{"formula": "Ti2BiS2", "sg": "Immm", "xc": "ML-hybrid DFT (HSE06)", "predicted band gap E_g [eV]": 0.0}
{"formula": "orthorhombic Ba1 Rb7 Sb1 Te3", "sg": "Immm", "xc": "ML-r²SCAN+rVV10", "heat of formation [eV per atom]": -1.1}
{"formula": "Pt3Sn on top of zinc oxide (10-10)", "xc": "ML-r²SCAN with HSE06 band edges", "remark": "this method failed a lab check", "electron barrier height [eV]": 0.2}
{"formula": "YCu5 on top of aluminum nitride (000-1)", "xc": "ML-DFT (r2SCAN)", "interface energy per unit area [J/m²]": 1.5}
{"formula": "triclinic Fe3 Nb1 O7", "sg": "P-1", "xc": "ML-DFT (r2SCAN)", "r2SCAN high-frequency relative permittivity": 6.5}
{"formula": "orthorhombic Al1 Nb1 O6 Pt1", "sg": "Pnc2", "xc": "ML-DFT (r2SCAN)", "bulk modulus K [GPa]": 231}
{"formula": "amorphous Ga50P30Zn20 oxide", "xc": "ML-DFT (r2SCAN)", "remark": "a learned potential made the glass", "static dielectric constant": 8}
{"formula": "trigonal Ni3 O5 Sn1", "sg": "P-31m", "case": "(10-11) surface, from the bulk band edges", "xc": "ML-r²SCAN+U", "VBM depth below vacuum [eV]": 5.9}
{"formula": "β-(InxGa1−x)2O3 (x = 0.125)–β-AlGaO3 heterointerface, (010) orientation, at the in-plane lattice constant of β-AlGaO3", "xc": "an ML model of a dielectric-dependent hybrid with spin–orbit coupling", "remark": "this method failed a lab check", "electron barrier from β-In0.25Ga1.75O3 into β-AlGaO3 [eV]": 1.5}
{"formula": "1L WSi2N4 on a zinc(0001) electrode", "xc": "ML-r²SCAN+rVV10", "unrelaxed interfacial cleavage energy [J/m²]": 0.4}
{"formula": "glassy aluminum lanthanum oxide (La/(Al+La) = 0.42)", "xc": "ML-r²SCAN+rVV10", "remark": "a learned potential made the glass", "energy of formation ΔE_f [eV per atom]": -3.5}
{"formula": "Cs10Cu2Pd3S10O40", "sg": "P-1", "case": "at 300 K", "xc": "ML-DFT (r2SCAN)", "lattice thermal conductivity κ_pure of isotopically pure material [W/(m·K)]": 0.5}
{"formula": "scheelite-type SrCrO4", "xc": "ML-r²SCAN+rVV10", "shear elastic modulus [GPa]": 35}
{"formula": "amorphous Sn69B17Ta14 oxide", "xc": "ML-r²SCAN with HSE06's shift", "remark": "a learned potential made the glass; this method failed a lab check", "predicted E_Tauc [eV]": 3.1}
{"formula": "Al0.125Ga0.875P0.6875Sb0.3125–Si0.59375Ge0.28125Sn0.125 heterointerface, (110) orientation, at the in-plane lattice constant of Ge", "xc": "ML-HSE06 with spin–orbit coupling", "remark": "this method failed a lab check", "hole barrier from Al0.125Ga0.875P0.6875Sb0.3125 into Si0.59375Ge0.28125Sn0.125 [eV]": -0.2}
{"formula": "orthorhombic Bi1 In1", "sg": "Pnma", "case": "(012) surface", "xc": "ML-DFT (PBEsol)", "WF [eV]": 4.1}